Rb2RhO4 in C2/m
functional: ML-r2SCAN
estimated band-gap energy: 0.5 eV

orthorhombic AsYNi2Ge4 in No. 38
functional: ML-r2SCAN
estimated band-gap energy: 0.0 eV

KTlGeF6 in P312
functional: ML-rev-vdW-DF2
estimated band-gap energy: 4.7 eV

trigonal RbCoTe2 in No. 164
functional: ML-r2SCAN
estimated band-gap energy: 0.4 eV

Sr2Al5In6GaCu in P-1
functional: ML-r2SCAN
estimated band-gap energy: 0.0 eV

tetragonal La2NiAuC in No. 123
functional: ML-r2SCAN
estimated band-gap energy: 0.0 eV

hexagonal Fe2Sc2Si3 in No. 194
functional: ML-r2SCAN
estimated band-gap energy: 0.0 eV

monoclinic Hf2NbZn4Ag7 in No. 12
functional: ML-r2SCAN
estimated band-gap energy: 0.0 eV